| Compound | Space group | System | Method | Remark | Acceptor ionization energy (-/0) [eV] |
|---|---|---|---|---|---|
| BeSi7 | Imma | Be vacancy | ML-hybrid DFT (HSE06) | further charges may be stable | 0.24 |
| monoclinic Ba1 Pd2 S4 | P2₁/m | nitrogen incorporated on the sulfur sublattice | ML-r2SCAN with HSE06 band edges | further charges may be stable | 1.73 |
| orthorhombic ordered Cd₀.₅Zn₀.₅S | Pna2₁ | aluminum incorporated on the zinc sublattice | ML-r2SCAN with HSE06 band edges | further charges may be stable | 2.96 |
| cubic copper vanadium selenide (Cu₃VSe₄) | P4̄3m | interstitial selenium | ML-hybrid DFT (HSE06) | further charges may be stable | 1.35 |
| triclinic Al2 O5 Si1 | P1̄ | calcium incorporated on the aluminum sublattice | ML-hybrid DFT (HSE06) | further charges may be stable | 0.92 |
| orthorhombic barium azide (Ba(N₃)₂) | Fddd | carbon incorporated on the nitrogen sublattice | ML-hybrid DFT (HSE06) | further charges may be stable | 1.93 |
| rhombohedral Ba2 Mg1 S6 W1 | R3̄m | magnesium antisite on the tungsten site | ML-r2SCAN with HSE06 band edges | further charges may be stable | 0.39 |
| rhombohedral Al3 N1 O3 | R3̄m | bismuth incorporated on the aluminum sublattice | ML-hybrid DFT (HSE06) | further charges may be stable | 4.85 |
| monoclinic C₁₀H₁₂Br₄CuN₂ | C2/c | hydrogen vacancy | ML-r2SCAN+rVV10 with HSE06 band edges | further charges may be stable | 2.05 |
| tetragonal Ag1 Mg1 O4 V1 | I4̄ | silver antisite on the magnesium site | ML-r2SCAN with HSE06 band edges | further charges may be stable | 1.84 |
| monoclinic Cu1 Ga1 Te3 Zn1 | Cm | gallium vacancy | ML-r2SCAN+rVV10 with HSE06 band edges | further charges may be stable | 0.00 |
| CdSiAsP | Cc | C on As's site | ML-DD-RSH-CAM | further charges may be stable | 0.00 |
| kesterite Ag₂ZnSiSe₄ | - | silver vacancy | ML-DD-RSH-CAM | further charges may be stable | 0.07 |
| rhombohedral As3 Hf2 Li1 O12 | R3̄c | niobium incorporated on the hafnium sublattice | ML-hybrid DFT (HSE06) | further charges may be stable | 4.33 |
| hexagonal Ca3 Ge4 | P6₃/m | phosphorus incorporated on the germanium sublattice | ML-hybrid DFT (HSE06) | further charges may be stable | 0.76 |
| Sr7Zn2Bi2As4 | P3 | Sr vacancy | ML-r2SCAN+rVV10 with HSE06 band edges | further charges may be stable | 0.06 |
| Sc2WO6 | R3c | Ga on W's site | ML-r2SCAN with HSE06 band edges | further charges may be stable | 1.24 |
| cubic Ba3 O12 S2 Zn3 | Ia3̄d | potassium incorporated on the barium sublattice | ML-hybrid DFT (HSE06) | further charges may be stable | 0.38 |
| rhombohedral Mg4 O1 Se4 Si1 Te1 | R3̄c | tellurium vacancy | ML-hybrid DFT (HSE06) | further charges may be stable | 1.94 |
| SmIn3N4 | Cm | N on In's site | ML-r2SCAN with HSE06 band edges | further charges may be stable; 4f levels left out | 1.58 |
| monoclinic Au1 Li1 P2 | Cc | phosphorus vacancy | ML-hybrid DFT (HSE06) | further charges may be stable | 0.41 |
| anti-K2NiF4-type Ca₄Bi₂O | - | lithium incorporated on the calcium sublattice | ML-r2SCAN+rVV10 with HSE06 band edges | further charges may be stable | 0.00 |
| monoclinic magnesium metagermanate (MgGeO₃) | C2/c | lithium incorporated on the magnesium sublattice | ML-DD-RSH-CAM | further charges may be stable | 2.42 |
| monoclinic Al2 O7 Si2 | C2/c | fluorine incorporated on the oxygen sublattice | ML-hybrid DFT (HSE06) | further charges may be stable | 5.73 |
| tetragonal Ag2 Hg1 In4 Sn1 Te10 | I4̄2m | silver antisite on the mercury site | ML-hybrid DFT (HSE06) | further charges may be stable | 0.03 |
| cubic Nb3 Sb2 Te5 | I4̄3m | indium incorporated on the tellurium sublattice | ML-hybrid DFT (HSE06) | further charges may be stable | 0.41 |
| monoclinic hafnium oxide (HfO₂) | P2₁/c | niobium incorporated on the hafnium sublattice | ML-hybrid DFT (HSE06) | further charges may be stable | 4.37 |
| monoclinic Co1 Mn1 O8 W2 | C2/m | tungsten vacancy | ML-r2SCAN+rVV10 with HSE06 band edges | further charges may be stable | 0.74 |
| HfZrO4 | Cmmm | C on O's site | ML-hybrid DFT (HSE06) | further charges may be stable | 2.73 |
| orthorhombic As2 Cs1 Se3 | Pnma | fluorine incorporated on the selenium sublattice | ML-r2SCAN+rVV10 with HSE06 band edges | further charges may be stable | 1.33 |
| triclinic O8 P2 Sr1 Zr1 | P1̄ | scandium incorporated on the strontium sublattice | ML-r2SCAN with HSE06 band edges | further charges may be stable | 5.64 |
| hexagonal strontium zirconate (SrZrO₃) | P6₃/mmc | strontium antisite on the zirconium site | ML-r2SCAN with HSE06 band edges | further charges may be stable | 0.84 |